Properties predicted by machine learning for possibly hypothetical materials

Pm-3m ScAl3(100) contact on C2/m As2Te3(001) by ML-r2SCAN+rVV10 with HSE06 band edges (remark: this method failed a lab check) → electron Schottky barrier 0.1 eV
I4/mmm TiAl3(001) contact on Fm-3m BaTe(100) by ML-r2SCAN+rVV10 with HSE06 band edges (remark: this method failed a lab check) → electron Schottky barrier 0.3 eV
Immm V3B4(001) contact on I-42d AgGaSe2(101) by ML-r2SCAN+rVV10 with HSE06 band edges (remark: this method failed a lab check) → electron Schottky barrier 0.3 eV
Fm-3m Pb(110) contact on Pmc21 AlGaN2(010) [wurtzite (10-10)], coincidence cell 4 by ML-r2SCAN+rVV10 with HSE06 band edges (remark: this method failed a lab check) → electron Schottky barrier 2.1 eV
P63/mmc Ru(0001) contact on Pmc21 AlInN2(010) [wurtzite (10-10)], coincidence cell 2 by ML-r2SCAN+rVV10 with HSE06 band edges (remark: this method failed a lab check) → electron Schottky barrier 0.7 eV
Fm-3m Au(111) on C2/c SrGa4O7(110) by ML-r2SCAN+rVV10 with HSE06 band edges (remark: this method failed a lab check) → electron Schottky barrier 1.9 eV
Cmc21 MoP2(021) on Pm-3m LaAlO3(100), fit 3 by ML-r2SCAN+rVV10 with HSE06 band edges (remark: this method failed a lab check) → electron Schottky barrier 1.5 eV
Pnma PdSi(011) contact on R-3m NaInSe2(10-11) by ML-r2SCAN+rVV10 with HSE06 band edges (remark: this method failed a lab check) → electron Schottky barrier 0.1 eV
Im-3m Nb(110) contact on P3121 GaPO4(0001) by ML-r2SCAN+rVV10 with HSE06 band edges (remark: this method failed a lab check) → electron Schottky barrier 1.7 eV
P63/mmc Er(10-11) contact on R-3m Ca2AsI(0001) by ML-r2SCAN+rVV10 with HSE06 band edges (remark: this method failed a lab check; 4f levels left out) → electron Schottky barrier 0.7 eV
Cmcm ZrGe2(010) on Cmc21 K2Se3(010) by ML-r2SCAN+rVV10 with HSE06 band edges (remark: this method failed a lab check) → electron Schottky barrier 0.2 eV
P63/mmc Nb2GaC(0001) contact on I41/amd HfSiO4(100) by ML-r2SCAN+rVV10 with HSE06 band edges (remark: this method failed a lab check) → electron Schottky barrier 2.3 eV
P4/mmm CuAu(001) contact on Fm-3m SrSe(100) by ML-r2SCAN+rVV10 with HSE06 band edges (remark: this method failed a lab check) → electron Schottky barrier 0.7 eV
C2/m CuAl(10-1) contact on Fm-3m RbI(100) by ML-r2SCAN+rVV10 with HSE06 band edges (remark: this method failed a lab check) → electron Schottky barrier 1.7 eV
Pm-3m FeRh(111) contact on P63/mmc K3P(0001) by ML-r2SCAN+rVV10 with HSE06 band edges (remark: this method failed a lab check) → electron Schottky barrier -0.3 eV
Fm-3m LaS(100) on Ama2 Sr2SnS4(100) by ML-r2SCAN+rVV10 with HSE06 band edges (remark: this method failed a lab check) → electron Schottky barrier 0.4 eV
Im-3m V(111) contact on P-3m1 Ag2BaS2(10-11) by ML-r2SCAN+rVV10 with HSE06 band edges (remark: this method failed a lab check) → electron Schottky barrier -0.1 eV
I4/mmm Y2BiO2(001) on Fm-3m SrF2(111), fit 2 by ML-r2SCAN+rVV10 with HSE06 band edges (remark: this method failed a lab check) → electron Schottky barrier 1.7 eV
Fm-3m Pt(110) contact on Cmc21 BaZnF4(010) by ML-r2SCAN+rVV10 with HSE06 band edges (remark: this method failed a lab check) → electron Schottky barrier 2.4 eV
Pm-3m ScAl3(100) on Fm-3m PbS(100) by ML-r2SCAN+rVV10 with HSE06 band edges (remark: this method failed a lab check) → electron Schottky barrier -0.2 eV
Im-3m Ta(110) contact on P42/mnm Bi2MgO6(110) by ML-r2SCAN+rVV10 with HSE06 band edges (remark: this method failed a lab check) → electron Schottky barrier -1.0 eV
P63/mmc AuSn(10-11) contact on Fd-3m Si(111) by ML-r2SCAN+rVV10 with HSE06 band edges (remark: this method failed a lab check) → electron Schottky barrier 0.7 eV
Fm-3m Cu(111) contact on Fm-3m SnF3(100) by ML-r2SCAN+rVV10 with HSE06 band edges (remark: this method failed a lab check) → electron Schottky barrier 1.1 eV
P6222 NbGe2(10-10) contact on I4/mmm Sr4P2O(001), coincidence cell 3 by ML-r2SCAN+rVV10 with HSE06 band edges (remark: this method failed a lab check) → electron Schottky barrier 0.5 eV
Fm-3m Cu(111) contact on P212121 ZnO2H2(001) by ML-r2SCAN+rVV10 with HSE06 band edges (remark: this method failed a lab check) → electron Schottky barrier 1.7 eV
P63/mmc Ru(10-11) contact on I-4 Cu2ZnSnS4(100) by ML-r2SCAN+rVV10 with HSE06 band edges (remark: this method failed a lab check) → electron Schottky barrier 0.6 eV
P6/mmm MgB2(10-10) contact on R-3c Al2O3(01-12), coincidence cell 2 by ML-r2SCAN+rVV10 with HSE06 band edges (remark: this method failed a lab check) → electron Schottky barrier 3.5 eV
Fm-3m TaC(100) contact on F-43m YNiSb(110) by ML-r2SCAN+rVV10 with HSE06 band edges (remark: this method failed a lab check) → electron Schottky barrier 0.3 eV
P63/mmc Hf(10-10) contact on I4/mmm Sm2O2Te(101) by ML-r2SCAN+rVV10 with HSE06 band edges (remark: this method failed a lab check; 4f levels left out) → electron Schottky barrier 0.2 eV
Fd-3m LiGa(100) on Cmce Ba2PdF6(100) by ML-r2SCAN+rVV10 with HSE06 band edges (remark: this method failed a lab check) → electron Schottky barrier 1.0 eV
Fm-3m ZrC(100) contact on Pm-3m ScF3(110) by ML-r2SCAN+rVV10 with HSE06 band edges (remark: this method failed a lab check) → electron Schottky barrier 2.0 eV
Pm-3m YMg(100) on Pmc21 AlInN2(100) [wurtzite (11-20)] by ML-r2SCAN+rVV10 with HSE06 band edges (remark: this method failed a lab check) → electron Schottky barrier 0.6 eV